Neural-network predictions for materials that may not exist (not simulated directly)

With ML-r²SCAN+rVV10, we obtain for K(110) on Sn-ended CaSnO3(010) (orthorhombic perovskite structure) (remark: this method failed a lab check) a work of separation of 1.32 J/m².

Calculations on the CuAu(101)–SrF2(111) (fluorite structure) interface with ML-r²SCAN+rVV10 (remark: this method failed a lab check) yield a work of separation of 0.46 J/m².

With ML-r²SCAN+rVV10, we obtain for the Pd(001)–ReB2(10−10) (rhenium diboride structure) interface (remark: this method failed a lab check) a work of separation of 4.79 J/m².

With ML-r²SCAN+rVV10, we obtain for the Pt(001)–B-terminated ZrB2(0001) (aluminium diboride structure) interface (remark: this method failed a lab check) a work of separation of 5.13 J/m².